{"compound": "palladium", "system": "dilute La impurity", "method": "ML-DFT-r2SCAN", "enthalpy of solution from the pure element [eV]": -2.61}